## Zr₃Hf₃Y₄B₁₆N₂ (P-6m2)
ML-r2SCAN results
electron-phonon resistivity at 300 K: 14.3 micro-ohm cm

## Al₃Sc (111)–Al₂O₃ (0001) (corundum type) interface
ML-r2SCAN+rVV10 results
remark: this method failed a lab check
ideal work of separation (W_sep): 1.14 J/m²